Neural-network predictions for real and hypothetical materials (not simulated directly)

[ML-r²SCAN] HgAg2Ni6Al12Sb3 in P-6m2: formation energy = -0.31 eV per atom
[an ML model of a learned potential] amorphous germanium-antimony-tellurium (30 at.% Ge, 16 at.% Sb and 54 at.% Te): density = 5.73 g/cm³